Estimates for ideal, clean interfaces

According to surrogate r²SCAN+rVV10, I4/mcm Nb5Si3(101) on C2/c Pd5B2(100) has a separation work of 4.15 J m⁻².
At the surrogate r²SCAN+rVV10 level, Cmcm VB(010) on P63/mmc NbSe2(0001) shows a separation work of 2.85 J m⁻².